Ga₂CaSiN₄ (I4̄2m), chromium incorporated on the gallium sublattice (CrGa); ML-hybrid DFT (HSE06) (remark: further charges may be stable); (+1/0) CTL above the VBM 2.0 eV
amorphous Sc0.9Al0.1O0.91N0.39 on GaN; ML-r2SCAN with hybrid band edges (remark: a learned potential made the glass; this method failed a lab check); conduction band offset (barrier for electrons) 1.2 eV